Crystal; Space group; Method; Total (electronic + ionic) dielectric constant
Al3Cd2AgGeTe4Se4; P-1; ML-r2SCAN and r2SCAN+rVV10; 11.9